Learned estimates of DFT results for real and hypothetical materials:

ZrTe2–single-layer MoS2 interface by ML-r2SCAN+rVV10 → unrelaxed work of separation W_sep 0.26 J m⁻²
RuAl (110)–single-layer ZrS2 interface by ML-r2SCAN+rVV10 → unrelaxed work of separation W_sep 1.99 J m⁻²
NiTe2–single-layer phosphorene interface by ML-r2SCAN+rVV10 → unrelaxed work of separation W_sep 0.34 J m⁻²
ZrN (100)–single-layer PbI2 interface by ML-r2SCAN+rVV10 → unrelaxed work of separation W_sep 1.53 J m⁻²
VS2–single-layer BiOBr interface by ML-r2SCAN+rVV10 → unrelaxed work of separation W_sep 0.25 J m⁻²
monolayer PtSe2 on PdBi2 by ML-r2SCAN+rVV10 → unrelaxed work of separation W_sep 0.43 J m⁻²
TaN (100)–single-layer phosphorene interface by ML-r2SCAN+rVV10 → unrelaxed work of separation W_sep 2.99 J m⁻²
Mo (110)–single-layer SnSe2 interface by ML-r2SCAN+rVV10 → unrelaxed work of separation W_sep 6.36 J m⁻²
Ru (10-11)–single-layer ZrS3 interface by ML-r2SCAN+rVV10 → unrelaxed work of separation W_sep 4.21 J m⁻²
ZrSiS–single-layer HfSe2 interface by ML-r2SCAN+rVV10 → unrelaxed work of separation W_sep 0.27 J m⁻²
Ti3C2Cl2–single-layer WSSe (Se side down) interface by ML-r2SCAN+rVV10 → unrelaxed work of separation W_sep 0.29 J m⁻²
TiTe2–single-layer WSSe (Se side down) interface by ML-r2SCAN+rVV10 → unrelaxed work of separation W_sep 0.28 J m⁻²
monolayer TiS3 on Rh(111) by ML-r2SCAN+rVV10 → unrelaxed work of separation W_sep 2.44 J m⁻²
monolayer HfSe2 on NiTe2 by ML-r2SCAN+rVV10 → unrelaxed work of separation W_sep 0.28 J m⁻²
Nb2CS2–single-layer GeS interface by ML-r2SCAN+rVV10 → unrelaxed work of separation W_sep 0.35 J m⁻²
NbSe2–single-layer HfS2 interface by ML-r2SCAN+rVV10 → unrelaxed work of separation W_sep 0.26 J m⁻²
ZrSiTe–single-layer MoSSe (Se side down) interface by ML-r2SCAN+rVV10 → unrelaxed work of separation W_sep 0.29 J m⁻²
Cr (110)–single-layer PtSe2 interface by ML-r2SCAN+rVV10 → unrelaxed work of separation W_sep 2.25 J m⁻²
monolayer MoSSe (Se side down) on Mg(0001) by ML-r2SCAN+rVV10 → unrelaxed work of separation W_sep 0.49 J m⁻²
Pd (111)–single-layer SnO interface by ML-r2SCAN+rVV10 → unrelaxed work of separation W_sep 2.35 J m⁻²
Hf (10-10)–single-layer GeSe interface by ML-r2SCAN+rVV10 → unrelaxed work of separation W_sep 4.85 J m⁻²
Zn (10-10)–single-layer MoS2 interface by ML-r2SCAN+rVV10 → unrelaxed work of separation W_sep 0.43 J m⁻²
monolayer SnS2 on Mg(0001) by ML-r2SCAN+rVV10 → unrelaxed work of separation W_sep 7.94 J m⁻²
monolayer SnSe2 on Au(100) by ML-r2SCAN+rVV10 → unrelaxed work of separation W_sep 0.96 J m⁻²